Calculated results with some random noise added

approximate HSE06 gives In_i(+3) in rock-salt MgO (remark: In r2SCAN a form with the displaced host atom further from the guest, or the host further rearranged, lies up to 0.9 eV below the lowest compact form) a hopping barrier for long-range diffusion (in all three dimensions) of 1.79 eV. approximate r2SCAN predicts that Mn_Ni with a neighbouring V_Ni in fluorite-type NiSi2 (remark: The final single points moved r2SCAN's barrier by +0.35 eV, so it depends on the k-points, or on which electronic state a run finds; In r2SCAN the search met a form with two or more host atoms on other elements' sites, 1.5 eV under the path's top; The r2SCAN search in 96 sites also met a path whose top is at only about 3.0 eV) has a diffusion barrier (in all three dimensions) of 4.2 eV.